Estimated by a model fitted to DFT

compound  functional  remark  work of separation [J/m²]
P-6m2 WC(10-10) on R-3m Sr2NI(0001)  ML-predicted r²SCAN+rVV10  this method failed a lab check: work of separation  0.3
film of NiAl(110) on SnO2(101)  ML-predicted r²SCAN+rVV10  this method failed a lab check: a work of adhesion's change between two substrates  2.5
CaO2(001) [I4/mmm] covered by Si(111) [Fd-3m]  ML-predicted r²SCAN+rVV10  -  4.7
Fm-3m Pb(100) on I-4 ZnGa2S4(100)  ML-predicted r²SCAN+rVV10  this method failed a lab check: work of separation  0.4
Ca(001) on BaSO4(100) (baryte structure)  ML-predicted r²SCAN+rVV10  this method failed a lab check: a work of adhesion's change between two substrates  1
InGaAs2(112) [P-4m2] [zincblende (110)] covered by CdO(100) [Fm-3m]  ML-predicted r²SCAN+rVV10  -  0.7
film of Os(0001) on diamond-type C(111)  ML-predicted r²SCAN+rVV10  this method failed its lab check  2.7
Fe(110) on B-ended NbB2(0001) (aluminium diboride structure)  ML-predicted r²SCAN+rVV10  this method has passed no lab check, and failed one on pairs that react  4.7
Hf3Si2(110) [P4/mbm] covered by YZn(110) [Pm-3m]  ML-predicted r²SCAN+rVV10  -  3.5
NaCl(100) [Fm-3m] covered by LiBr(100) [Fm-3m]  ML-predicted r²SCAN+rVV10  -  0.5
film of Au(111) on SnO2(100)  ML-predicted r²SCAN+rVV10  this method failed a lab check: a work of adhesion's change between two substrates  0.8
Ca2SiO4(010) [Pnma] covered by FeP2(010) [Pnnm]  ML-predicted r²SCAN+rVV10  -  0.9